Estimates, from a fitted model

For each compound: ML-estimated bandgap [electron-volts]; ML-estimated highest optical mode frequency [cm⁻¹]; ML-estimated electronic dielectric constant
Sr3V2(SeO4)4, 2.74 942 3.62
CsCe0.6La0.4Se2, 2.35 190 4.36
Ta3Bi7O17.9S0.1 (P1), 2.92 882 5.9
Sr0.07Pb0.93S, 0.70 109 16.1
SrY4S7, 2.59 347 6.0
SmMn0.9Fe0.1O3, 1.27 632 5.5
Sr3In2P4, 1.36 313 8.5
Zn2Se3O8, 4.36 817 3.54
NaTb8Al2Sb3S20, 2.16 438 6.9
Pm2Y3Bi3S6O6, 1.48 520 7.6
Sr4Nb2O9, 4.33 798 3.80
SnTeOs, 0.32 235 17.1
Y2SeO2, 3.69 443 4.89
NaCoGe2N4, 2.30 856 4.90
magnesium hexafluorosilicate, 11.45 736 1.81
Bi0.6Sb0.4Br, 0.68 162 8.3